Learned estimates of DFT results for real and hypothetical materials (not simulated directly)

We ran ML-r2SCAN on Gd7 O12 in R-3 and found that its bulk resistivity at room temperature is 108 micro-ohm cm.
We ran ML-PBEsol+SOC on YGaGe2Pt4 in P63/mmc and found that its bulk resistivity at room temperature is 22 micro-ohm cm.
When Ca2LaFe3W9 in R3m is calculated with ML-PBEsol+SOC, the bulk resistivity at room temperature is 83 micro-ohm cm.
We ran ML-r2SCAN on PrSn2 in Cmmm and found that its bulk resistivity at room temperature is 31 micro-ohm cm.
We ran ML-PBEsol on Hf3 N4 Zr1 in Pm-3m and found that its bulk resistivity at room temperature is 12 micro-ohm cm.
We ran ML-r2SCAN on Ge2 In1 Mg2 in P4/mbm and found that its bulk resistivity at room temperature is 26 micro-ohm cm.
When Cr1 Nb3 in Fm-3m is calculated with ML-r2SCAN, the bulk resistivity at room temperature is 21 micro-ohm cm.
We ran ML-PBEsol+SOC on MnFeB3 in Cmcm and found that its bulk resistivity at room temperature is 37 micro-ohm cm.
We ran ML-r2SCAN on Mg8 Pt3 Rh1 in P2/m and found that its bulk resistivity at room temperature is 9 micro-ohm cm.
We ran ML-r2SCAN on Au2 Dy3 In3 Ni2 in P4mm and found that its bulk resistivity at room temperature is 29 micro-ohm cm.
When Ge4 Sc1 Ti6 in R-3 is calculated with ML-r2SCAN, the bulk resistivity at room temperature is 92 micro-ohm cm.
We ran ML-r2SCAN on Ba3Th15Sb2P20 in Cmmm and found that its bulk resistivity at room temperature is 62 micro-ohm cm.
We ran ML-PBEsol on Nb5 Pd2 in Fmmm and found that its bulk resistivity at room temperature is 27 micro-ohm cm.
When Hf10 In3 Sb6 Ti5 in P-1 is calculated with ML-r2SCAN, the bulk resistivity at room temperature is 108 micro-ohm cm.
We ran ML-r2SCAN on Ti2Zn2O in P-3m1 and found that its bulk resistivity at room temperature is 40 micro-ohm cm.
When C5 Ga3 N1 Si3 Zr12 in R3 is calculated with ML-PBEsol, the bulk resistivity at room temperature is 58 micro-ohm cm.
We ran ML-r2SCAN on Al1 Au1 Ge1 in P3m1 and found that its bulk resistivity at room temperature is 19 micro-ohm cm.
We ran ML-r2SCAN on Cs5 N1 Ru2 in R-3m and found that its bulk resistivity at room temperature is 54 micro-ohm cm.
When Ag1 La1 Sn1 in P6_3mc is calculated with ML-r2SCAN, the bulk resistivity at room temperature is 53 micro-ohm cm.
We ran ML-r2SCAN on Ni3 Sc1 Si9 in R32 and found that its bulk resistivity at room temperature is 20 micro-ohm cm.
We ran ML-PBEsol+SOC on Co6 Se3 Te1 in R32 and found that its bulk resistivity at room temperature is 72 micro-ohm cm.
When Co1 Ge4 Pd1 in R-3m is calculated with ML-r2SCAN, the bulk resistivity at room temperature is 19 micro-ohm cm.
When Al2Co3Cu8Si28Pt3 in P-3m1 is calculated with ML-PBEsol, the bulk resistivity at room temperature is 22 micro-ohm cm.
When As1 S1 Sc2 in P6_3/mmc is calculated with ML-PBEsol+SOC, the bulk resistivity at room temperature is 24 micro-ohm cm.
We ran ML-r2SCAN on Al1 Mg1 Pt1 Y1 in P1 and found that its bulk resistivity at room temperature is 46 micro-ohm cm.
When Cd1 Pt1 Sr1 in P-62m is calculated with ML-r2SCAN, the bulk resistivity at room temperature is 20 micro-ohm cm.
We ran ML-r2SCAN on In1 Pt1 Sc1 in Cmcm and found that its bulk resistivity at room temperature is 30 micro-ohm cm.
When C8 Ta8 Y3 Zr1 in P-1 is calculated with ML-PBEsol, the bulk resistivity at room temperature is 38 micro-ohm cm.
When Bi1 Hf1 Ni1 in F-43m is calculated with ML-PBEsol, the bulk resistivity at room temperature is 42 micro-ohm cm.
We ran ML-r2SCAN on Cu1 In1 Zr1 in P-62m and found that its bulk resistivity at room temperature is 58 micro-ohm cm.
When Gd4 P1 S2 Si1 in I4/mmm is calculated with ML-r2SCAN, the bulk resistivity at room temperature is 26 micro-ohm cm.
When Ga2 Si3 Y3 in P-62m is calculated with ML-r2SCAN, the bulk resistivity at room temperature is 37 micro-ohm cm.